BaCuNiSe3 (Cmcm) was studied in ML-HSE06, where its predicted band gap equals 0.00 eV. Mn3Po2Te (Pmmn) was studied in ML-r²SCAN+rVV10, where its G equals 12.1 GPa. F-43m VFeSb(110) on Pbam Ca2SnO4(010) was studied in ML-r²SCAN+rVV10 (remark: this method failed a lab check), where its W_sep equals 2.35 J/m². The (112) facet of tetragonal FeCoBeAl (P4mm) was studied in ML-r²SCAN, where its work function φ equals 4.65 eV. Within ML-r²SCAN, a neutral boron vacancy (VB) in hexagonal Mg3BN3 (under boron-rich conditions) is found to have an E_form of 6.15 eV. triclinic C6H9N5O4 (P-1) was studied in ML-r²SCAN, where its formation energy equals -0.36 eV per atom. a-As8Ga2Ge27S50Se13 was studied in ML-r²SCAN+D3 (remark: a learned potential made the glass), where its formation energy equals -0.23 eV per atom. the BaSn0.25Zr0.75O3/CaTi0.75Hf0.25O3 heterojunction, coherently strained to (001)-oriented KTaO3 was studied in an ML model of a dielectric-dependent hybrid + spin-orbit coupling (remark: this method failed a lab check), where its conduction band step from BaZr0.75Sn0.25O3 to CaHf0.25Ti0.75O3 equals -1.48 eV. Within ML-r²SCAN+rVV10 with HSE06 band edges, a Ti5Te4(100) contact to RbErO2(0001) (remark: this method failed a lab check; 4f levels left out) is found to have an Ec − EF at the interface of 4.41 eV. A neutral osmium vacancy (VOs) in cubic Er8Os5Pt3 (Pm-3m) (under osmium-rich conditions) was studied in ML-r²SCAN, where its E_form equals 0.06 eV. Within ML-r²SCAN+rVV10 with HSE06 band edges, Cs2SnCl6(111) covered by CuSbS2(001) is found to have a valence band step from Cs2SnCl6 to CuSbS2 of 2.59 eV. Nitrogen replacing sulfur (NS) in triclinic K2ZnSb(SH)S3 (P-1) was studied in ML-HSE06 (remark: further charges may be stable), where its (0/−1) level relative to the valence band maximum equals 1.41 eV.